| compound | symmetry | method | imaginary part of the interband dielectric function at 1.5 eV |
|---|---|---|---|
| Cr4V3 | I4/mmm | ML-DFT-r2SCAN | 22 |
| TiRuAu6 | P4/mmm | ML-DFT-r2SCAN | 35 |
| tetragonal Pb2AuO2 | I4/mmm | ML-DFT-r2SCAN | 1.6 |
| SrBaSc2Zn | Imm2 | ML-DFT-r2SCAN | 19 |
| tetragonal In3Ga5Ge2Pt10 | P4mm | ML-DFT-r2SCAN | 22 |
| orthorhombic Pd9Ag14InLa7Ba | Pccm | ML-DFT-r2SCAN | 18 |
| In2SmReO6 | Fm-3m | ML-DFT-r2SCAN | 1.0 |
| monoclinic Ag2Na3Te4 | C2/m | ML-DFT-r2SCAN | 3.4 |
| Y5InSe4 | Immm | ML-DFT-r2SCAN | 10 |
| cubic AgGa4Sc6Mg9Ba3 | I-43m | ML-DFT-r2SCAN | 24 |
| hexagonal Co11Tb3B4 | P6/mmm | ML-DFT-r2SCAN | 31 |
| Ti2SeCrC | P4/mmm | ML-DFT-r2SCAN | 20 |